an ML model of the study of adsorption in HSE06 (starting from r2SCAN's structures) predicts that Sc2CuSi2(015) surface (No. 71) has a hybrid-DFT (HSE06) adsorption energy for *O of -1.95 eV.
ML-RPBE gives the (100) surface of MgTi3N4 (I4/mmm) a DFT-RPBE adsorption energy E_ads of C of 3.88 eV.
ML-r2SCAN meta-GGA predicts that Mn3N4(011) surface (No. 62) has a F adsorption energy (r2SCAN) of -0.61 eV.
an ML model of the study of adsorption in HSE06+D4 (starting from r2SCAN's structures) gives Sc3NbN4(02-21) surface (No. 164) a HSE06-D4 E_ad of S of -2.86 eV.
an ML model of the study of adsorption in HSE06 (starting from r2SCAN+rVV10's structures) predicts that the (112) surface of Mg3BeS4 (I-42m) has a hybrid-DFT (HSE06) adsorption energy for *H of 1.69 eV.
ML-RPBE gives the (111) surface of Ru (Fm-3m) a *CO adsorption energy ΔE from RPBE of -1.71 eV.
ML-RPBE gives PrOs2B2(113) surface (No. 70) a DFT-RPBE adsorption energy E_ads of N of -1.07 eV.
ML-r2SCAN meta-GGA predicts that Mn2B3(131) surface (No. 63) has a H adsorption energy (r2SCAN) of -0.60 eV.
an ML model of the study of adsorption in HSE06+D4 (starting from r2SCAN's structures) predicts that the (11-21) surface of HoAl9InRhW15 (P-62m) has a HSE06-D4 E_ad of H of -1.19 eV.
an ML model of the study of adsorption in HSE06+D4 (starting from r2SCAN's structures) predicts that ZnGa(0001) surface (No. 166) has an energy of adsorption of CO from the D4-corrected HSE06 hybrid functional of -0.18 eV.
ML-RPBE predicts that CaIr12Ru20Zn3(0001) surface (No. 148) has a *OH adsorption energy ΔE from RPBE of -0.33 eV.
an ML model of the study of adsorption in HSE06 (starting from r2SCAN+rVV10's structures) gives Be3Po2S2(013) surface (No. 6) an adsorption energy E_ads of CO calculated with the HSE06 hybrid functional of -0.73 eV.
ML-r2SCAN meta-GGA gives Nb7Fe7NiSe25(10-17) surface (No. 166) a r2SCAN E_ad(NH3) of -1.09 eV.
ML-r2SCAN meta-GGA predicts that MoNi2Pt6(110) surface (No. 12) has a r2SCAN E_ad(CH3) of 0.22 eV.
an ML model of the study of adsorption in HSE06 (starting from r2SCAN's structures) gives Ga9As8N(21-30) surface (No. 157) a hybrid-DFT (HSE06) adsorption energy for *H of -0.43 eV.
ML-RPBE gives the (010) surface of Ni3Sn (Cmcm) a DFT-RPBE adsorption energy E_ads of H of -0.44 eV.
ML-r2SCAN meta-GGA predicts that GaRu12(0001) surface (No. 166) has a F adsorption energy (r2SCAN) of -0.42 eV.
ML-RPBE predicts that Y6Zn2Sb(100) surface (No. 71) has a *OH adsorption energy ΔE from RPBE of -2.60 eV.
ML-r2SCAN meta-GGA gives Re2ZnMg(110) surface (No. 225) a r2SCAN E_ad(CH3) of 0.12 eV.
an ML model of the study of adsorption in HSE06 (starting from r2SCAN's structures) gives the (01-18) surface of Pt15Hg2Pb4Bi8Mg2 (R-3m) a hybrid-DFT (HSE06) adsorption energy for *H of -0.52 eV.
an ML model of the study of adsorption in HSE06+D4 (starting from r2SCAN+rVV10's structures) predicts that Ni4Pb3In(001) surface (No. 59) has a HSE06-D4 E_ad of C of 3.14 eV.
an ML model of the study of adsorption in HSE06 (starting from r2SCAN's structures) gives CuRu2O6(10-10) surface (No. 150) a hybrid-DFT (HSE06) adsorption energy for *O of 2.43 eV.
ML-RPBE predicts that Ga12Al3GeN16(321) surface (No. 217) has a DFT-RPBE adsorption energy E_ads of O of 0.27 eV.
an ML model of the study of adsorption in HSE06 (starting from r2SCAN's structures) gives Ba2ThTiO6(0001) surface (No. 148) an adsorption energy E_ads of NH3 calculated with the HSE06 hybrid functional of -0.73 eV.
ML-RPBE gives TaCoSi(210) surface (No. 62) a DFT-RPBE adsorption energy E_ads of H of -0.75 eV.
ML-r2SCAN meta-GGA predicts that MgMnO3(021) surface (No. 11) has a r2SCAN E_ad(CH3) of -0.11 eV.
an ML model of the study of adsorption in HSE06+D4 (starting from r2SCAN's structures) predicts that the (10-12) surface of YAgGe (P63mc) has a HSE06-D4 E_ad of H of -0.89 eV.
ML-r2SCAN meta-GGA gives Ti2Cr11NiAs6Pd2Se10(1-20) surface (No. 1) a F adsorption energy (r2SCAN) of -1.14 eV.
an ML model of the study of adsorption in HSE06+D4 (starting from r2SCAN's structures) predicts that hexagonal C40 titanium disilicide(11-21) surface has a HSE06-D4 E_ad of H of -0.40 eV.
an ML model of the study of adsorption in HSE06 (starting from r2SCAN's structures) gives the (001) surface of Hf2ZrAs (Cmcm) a hybrid-DFT (HSE06) adsorption energy for *H of -1.44 eV.
ML-RPBE gives the (111) surface of RaPd2Ge2 (Fddd) a DFT-RPBE adsorption energy E_ads of H of -0.06 eV.
an ML model of the study of adsorption in HSE06+D4 (starting from r2SCAN's structures) predicts that Cu12Ga3Ge(100) surface (No. 123) has a HSE06-D4 E_ad of H of -0.41 eV.